Properties predicted by machine learning for possibly hypothetical materials (not simulated directly).

Task: estimate the ML-r²SCAN+U shifted to the HSE06 gap result for BaMn$_{2}$(PO$_{4}$)$_{2}$ (P$\bar{1}$, no. 2).
Answer: theoretical maximum power conversion efficiency of a 0.5 μm thick solar cell from direct absorption 0.0 %